ML-r²SCAN with HSE06 band edges predicts that Br_S in GaAlS3 (P1, #1) (in the growth environment that most promotes this defect) (remark: further charges may be stable) has a formation energy (charge 0, Fermi level at VBM) of 1.8 eV.
ML-r²SCAN+rVV10 gives NbPd3 (001) covered by PaN (100), coincidence cell 3 a contact potential difference Φ(PaN) − Φ(NbPd3) of -2.1 eV.
ML-DFT (r2SCAN) predicts that Ba3P6O6N8 (P-3, #147) has an average phonon frequency of 528 cm^-1.
ML-r²SCAN and r²SCAN+rVV10 predicts that Sr4Be3GaTeAs5 (Cmc21) has a n of 2.9.
ML-DFT (r2SCAN) gives ZnFePtBa (R3m, #160) an atomisation energy per atom including spin-orbit effects of 3.7 eV/atom.
ML-r²SCAN+U+rVV10 gives VCs2I4Br2 (P-1, #2) a density-of-states mass md* for holes of 2.0 mₑ.
ML-r²SCAN shifted to the HSE06 gap predicts that Ho2O2S (P-3m1, #164) has a direct absorption coefficient at 589 nm of 0 per μm.
ML-r²SCAN shifted to the HSE06 gap gives Rb4Mg3F10 (P21/m) an ideal solar cell efficiency η (thickness L = 0.5 μm, direct absorption) of 0 %.
ML-r²SCAN+rVV10 with HSE06 band edges gives Cr_Cu in VCu3Te4 (P-43m, #215) (in the growth environment that most promotes this defect) (remark: further charges may be stable) a formation energy (charge +2, Fermi level at VBM) of 1.2 eV.
ML-r²SCAN+rVV10 predicts that AuLa6Te5 (Pm-3m, #221) has an atomisation energy per atom including spin-orbit effects of 5.0 eV/atom.
ML-DFT (r2SCAN) predicts that IrNi4Hf (F-43m, #216) has an AU of 0.018.
ML-DFT (r2SCAN) gives KYN4H8 (C2/c, #15) a mean atomic volume of 11 Å3/atom.
ML-r²SCAN+U gives Lu2CuMnO5 (P-6m2) a band gap pressure coefficient of 8 meV/GPa.
ML-B3LYP predicts that LiCoF6 (P-1) has a mean atomic volume of 11 Å3/atom.
ML-r²SCAN+rVV10 shifted to the HSE06 gap gives SnSbTe2I (P321, #150) a refractive index at a wavelength of 589 nm of 5.1.
ML-r²SCAN+rVV10 predicts that TiSe2O6 (P21/c, #14) has a mean atomic volume of 14 Å3/atom.
ML-HSE06 with spin–orbit coupling predicts that the junction between InxGa1−xAs (x = 0.5625) and InxGa1−xP (x = 0.3125) grown on InP(001) has a predicted energy gap of In0.3125Ga0.6875P of 1.2 eV.
ML-DFT (r2SCAN) gives Ni3Si (Immm) a magnitude of the spin polarization at the Fermi level of 5 %.
ML-r²SCAN+rVV10 with HSE06 band edges predicts that Te on S's site in MgZn4Se4S (P43212) (in the growth that favours it most) (remark: further charges may be stable) has a formation energy (charge -1, Fermi level at VBM) of 3.7 eV.
ML-DFT (r2SCAN) predicts that Cu2NpHfGe2 (P-3m1, #164) has an interband imaginary permittivity ε″ at 1.5 eV of 22.
ML-r²SCAN+U predicts that Sr3MoTi2O9 (P-3m1) has a Pugh ratio (K/G) of 1.8.
ML-r²SCAN+U+rVV10 gives FeV2AlH2Cl2O8 (P-1, #2) a predicted Eg (direct) of 2.0 eV.
ML-r²SCAN+rVV10 predicts that CuKRbBr4 (P21/m, #11) has an energy separation to the next valence band of the same spin of 0.01 eV.
ML-r²SCAN+U predicts that Cu8Sr15Te8SbO48 (P1, #1) has a ferromagnetic stabilization energy relative to the lowest competing magnetic order of -8 meV per magnetic atom.
ML-DFT (r2SCAN) gives Ga2Y12Ca18Ge33 (C2221, #20) a Pugh ratio (K/G) of 1.4.
ML-DFT (r2SCAN) predicts that NaNi2SnTe2 (P63/mmc) has an interband imaginary permittivity ε″ at 2 eV of 11.
ML-r²SCAN+rVV10 gives BaO (100) covered by HgCdTe2 (001) [zincblende (100)] an interface dipole potential of 1.8 eV.
ML-DFT (r2SCAN) predicts that HfZrTi2N4 (P2/m) has an interband imaginary permittivity ε″ at 0.5 eV of 45.
ML-DFT (r2SCAN) predicts that Ga2Mn4YSr9Ba2 (P4mm, #99) has a ρλ product along the least favorable axis of 128 ×10⁻¹⁶ Ω m².
ML-DFT (r2SCAN) predicts that a neutral Ba vacancy in BaNb4O6 (P4/mmm) (Ba-rich) has a net magnetic moment change Δμ of 0.0 Bohr magnetons.
ML-r²SCAN+rVV10 and r²SCAN gives CdRa2Ba3Sb2As2 (Cmc21, #36) a hydrostatic d coefficient magnitude of 1.6 pC/N.
ML-r²SCAN+rVV10 gives Na2Te (110) covered by cubic PbTiO3 (110), coincidence cell 2 a shortest distance across the interface of 2.3 Å.